Estimated by a model fitted to DFT

We ran ML-predicted r2SCAN on the S_O-V_O pair, q = 0 in Y2O3 [Ia-3] (bixbyite) and found that its activation energy for migration is 2.86 eV.
We ran surrogate HSE06 on the Fe_Al-Hf_Al pair in θ-Al2O3 and found that its binding energy (positive if they attract) (Fe_Al(+1) + Hf_Al(+1) → Fe_Al–Hf_Al(+2)) is -0.41 eV.